formula, theory, remark, result
"InxGa1−xAs (x = 0.8125)/Zn0.3125Mg0.6875S0.25Se0.75 heterostructure, coherently strained to (001)-oriented InAs", ML-HSE06 + SOC, this method failed a lab check, valence band offset of In0.8125Ga0.1875As with respect to Zn0.3125Mg0.6875S0.25Se0.75 1.34 eV
"In0.5625Al0.1875Ga0.25As/In0.9375Ga0.0625As0.1875P0.8125 heterostructure, coherently strained to (001)-oriented InP", ML-HSE06 + SOC, this method failed a lab check, valence band offset of In0.5625Al0.1875Ga0.25As with respect to In0.9375Ga0.0625As0.1875P0.8125 0.24 eV
"AlxGa1−xAs (x = 0.3125)/Al0.4375Ga0.5625As0.0625Sb0.9375 heterostructure, coherently strained to (110)-oriented CdSe0.5Te0.5", ML-HSE06 + SOC, this method failed a lab check, valence band offset of Al0.3125Ga0.6875As with respect to Al0.4375Ga0.5625As0.0625Sb0.9375 -0.24 eV
"ZnO/AlxGa1−xN (x = 0.875) heterostructure, coherently strained to (0001)-oriented Al0.375Ga0.625N", ML-HSE06 + SOC, this method failed a lab check, valence band offset of ZnO with respect to Al0.875Ga0.125N 0.71 eV
GaSb/In0.5625Ga0.4375As on InAs(001), ML-HSE06 + SOC, this method failed a lab check, valence band offset of GaSb with respect to In0.5625Ga0.4375As 0.45 eV
GaAs0.125P0.875/InP on AlAs0.125P0.875(110), ML-HSE06 + SOC, this method failed a lab check, valence band offset of GaAs0.125P0.875 with respect to InP -0.36 eV
"InxGa1−xN (x = 0.125)/In0.375Al0.5Ga0.125N heterostructure, coherently strained to (10−10)-oriented In0.375Al0.5Ga0.125N", ML-HSE06 + SOC, this method failed a lab check, valence band offset of In0.125Ga0.875N with respect to In0.375Al0.5Ga0.125N 0.09 eV
"Cd0.9375Mg0.0625S0.5Se0.5/Hg0.25Mg0.75S0.625Te0.375 heterostructure, coherently strained to (001)-oriented MgSe0.8125Te0.1875", ML-HSE06 + SOC, this method failed a lab check, valence band offset of Cd0.9375Mg0.0625S0.5Se0.5 with respect to Hg0.25Mg0.75S0.625Te0.375 -0.38 eV
GaAs0.125Sb0.875/In0.4375Al0.5625Sb on In0.5Al0.5Sb(001), ML-HSE06 + SOC, this method failed a lab check, valence band offset of GaAs0.125Sb0.875 with respect to In0.4375Al0.5625Sb 0.40 eV
"In0.25Al0.125Ga0.625N/InxAl1−xN (x = 0.3125) heterostructure, coherently strained to (0001)-oriented In0.125Ga0.875N", ML-HSE06 + SOC, this method failed a lab check, valence band offset of In0.25Al0.125Ga0.625N with respect to In0.3125Al0.6875N 0.19 eV
"AlAs/InxAl1−xAs (x = 0.125) heterostructure, coherently strained to (110)-oriented Ge", ML-HSE06 + SOC, this method failed a lab check, valence band offset of AlAs with respect to In0.125Al0.875As -0.14 eV
"AlP/GaSb heterostructure, coherently strained to (001)-oriented InP", ML-HSE06 + SOC, this method failed a lab check, valence band offset of AlP with respect to GaSb -1.46 eV
"InxGa1−xAs (x = 0.4375)/CdS heterostructure, coherently strained to (110)-oriented In0.75Al0.25As0.3125P0.125Sb0.5625", ML-HSE06 + SOC, this method failed a lab check, valence band offset of In0.4375Ga0.5625As with respect to CdS 1.29 eV
"InAs/In0.5Al0.25Ga0.25As heterostructure, coherently strained to (001)-oriented InP", ML-HSE06 + SOC, this method failed a lab check, valence band offset of InAs with respect to In0.5Al0.25Ga0.25As 0.28 eV
"ZnxCd1−xSe (x = 0.3125)/MgSe heterostructure, coherently strained to (001)-oriented MgTe", ML-HSE06 + SOC, this method failed a lab check, valence band offset of Zn0.3125Cd0.6875Se with respect to MgSe 0.77 eV
"In0.6875Ga0.3125P0.9375Sb0.0625/GaAs heterostructure, coherently strained to (110)-oriented In0.1875Ga0.8125As", ML-HSE06 + SOC, this method failed a lab check, valence band offset of In0.6875Ga0.3125P0.9375Sb0.0625 with respect to GaAs -0.25 eV